Machine-learning estimates, not calculations

According to estimated HSE06, the nearest-neighbour configuration of a vacancy on the O sublattice and a single Cr interstitial in monoclinic HfO2 (remark: shallow levels aren't counted) has a ε(0/-1) above the valence band maximum of 4.91 eV.
At the estimated HSE06 level, a complex of a V_C vacancy and a K_i interstitial in 4H-SiC [P63mc] shows a complex binding energy, v_C(+1) + K_i(+1) → v_C–K_i(+2) of 0.63 eV.
According to estimated HSE06, the 1NN complex of W occupying one Ga site with the N vacancy in hexagonal GaN has an energy gain upon W_Ga(0) + v_N(0) → W_Ga–v_N(0) of 2.28 eV.